Estimates, from a fitted model

For each compound: ML-estimated formation enthalpy [eV/atom]; ML-estimated thermal conductivity [W m⁻¹ K⁻¹]
CsAgTe = -0.74 0.75
NdClSe = -2.4 1.38
Nb3Sc2I21 = -0.73 0.63
CsAsO3 (#15) = -1.8 1.70
MgLiCl3 (#148) = -2.2 2.19
rhodium(III) bromide = -0.59 1.96
CrRu2Si = -0.42 9.1
PdMn2 (#194) = -0.28 30.1
Sr5As3 = -1.2 1.32
germanium dichloride = -0.9 1.57
Ti3C = -0.56 13.6
CSeO4 = -1.0 2.73
Cu2Ca = -0.13 83
TeH3I7 = -0.09 0.76
K2LiScBr2O8 = -1.4 1.23
Sm2SI4 = -1.8 0.56
AuGe2 = 0.01 18.4
NdRbF4 = -4.0 2.26
Mn3Nd2Rb3S15 = -1.2 1.06
TbCl3O9 (P21/c) = -0.73 1.71
Pd2Gd = -0.9 16.8
Co7C3 = 0.09 8.7
In3B2P5 = -0.17 9.7
CdY2O4 = -3.2 4.99